# Properties predicted by machine learning for materials that may not exist

tetragonal AlCuSe<sub>2</sub> (I-42d), paired Al-on-Cu and Cu-on-Al antisites, charge: 0 | ML-r2SCAN | energy to exchange two nearby atoms 1.2 eV
AlN(000-1)–Sc<sub>5</sub>Si<sub>3</sub> interface | ML-r2SCAN with HSE06 band edges (remark: this method failed a lab check) | electron barrier 2.4 eV
Sr2ZnWO6 (Fm-3m), (210) surface | ML-r2SCAN | surface energy 1.1 J/m2
tetragonal PdNi (P4/nmm), (102) slab | ML-r2SCAN | work function 4.8 eV
tetragonal Ga<sub>2</sub>CaSiP<sub>4</sub> (I-4), (100) slab | ML-r2SCAN | surface energy 0.7 J/m2
Si0.96875Ge0.03125/Al0.1875Ga0.8125As0.75P0.25 on GaAs(001) | ML-HSE06+SOC (remark: this method failed a lab check) | hole barrier from the first layer into the second 0.1 eV
tetragonal Al<sub>3</sub>CuLa (I4mm) | ML-r2SCAN, from the Fermi surface | mean plasma frequency 4.4 eV
tetragonal SnHfO<sub>4</sub> (P4/nbm) | ML-r2SCAN+U | formation energy -2.9 eV/atom
tetragonal Ga<sub>2</sub>Pd<sub>2</sub>La (I4/mmm), (101) slab | ML-r2SCAN | work function 3.1 eV
LiSeO4 (Pnma), at 300 K | ML-r2SCAN | isotopically pure lattice thermal conductivity 1.3 W/(m K)
orthorhombic MgCu<sub>2</sub>SiS<sub>4</sub> (Pmn2<sub>1</sub>), migration of the copper interstitial, ion charge: 1, path: the easiest | ML-HSE06 on a learned potential's paths | migration barrier 0.2 eV
W2MoN3 (P4/mmm), (100) surface | ML-r2SCAN | surface energy 2.2 J/m2
Ti10Mn7PdO36 (P1), Mn and Ti on each other's sites, charge: 0 | ML-r2SCAN | energy to exchange two nearby atoms -0.3 eV
CuAu(101) bonded to AlN(10−10) (wurtzite structure) | ML-r2SCAN+rVV10 (remark: this method failed a lab check) | work of separation 1.9 J/m²
orthorhombic Al<sub>2</sub>InRh (Cmcm) | ML-r2SCAN | estimated band gap 0.0 eV
a-GeWHfO<sub>x</sub> (Ge:W:Hf = 58:26:16) | ML-r2SCAN+rVV10 (remark: a learned potential made the glass) | formation energy -2.1 eV/atom
orthorhombic Zn<sub>2</sub>BaSi<sub>2</sub>O<sub>7</sub> (Cmcm), antisite zinc on the barium sublattice, growth conditions giving the lowest defect formation energy | ML-r2SCAN with HSE06 band edges (remark: further charges may be stable) | formation energy with Fermi level in mid gap 1.6 eV
Sr2GdOsO6 (P21/c) | ML-r2SCAN+U | shear modulus 68 GPa
HfTe<sub>2</sub> contact to MoSi<sub>2</sub>N<sub>4</sub> monolayer | ML-r2SCAN+rVV10 | unrelaxed work of separation 0.3 J/m²
cubic ordered Ti<sub>0.5</sub>Hf<sub>0.5</sub>V (F-43m) | ML-r2SCAN | plasma frequency 3.5 eV
WFe2B2 (P42/mnm), (100) surface | ML-r2SCAN+rVV10 | work function 4.6 eV
a-Ga–Ge–As–Se (7 at.% Ga, 4 at.% Ge, 31 at.% As and 58 at.% Se) | ML-HSE06 (remark: a learned potential made the glass) | estimated gap without tail states 2.2 eV
N-terminated diamond(111)–ZrAs interface | ML-r2SCAN with HSE06 band edges (remark: this method failed a lab check) | electron barrier 1.2 eV
a-Ge–Te–Se (32 at.% Ge, 31 at.% Te and 37 at.% Se) | ML-r2SCAN+rVV10 (remark: a learned potential made the glass) | density 4.8 g/cm³